Output of a DFT surrogate for materials that may not exist.

| crystal | space group | functional | remark | highest zone-center phonon frequency [cm⁻¹] |
|---|---|---|---|---|
| Li7Y14Te7SeO43 | R-3 | ML-r2SCAN+U | without LO-TO splitting | 730 |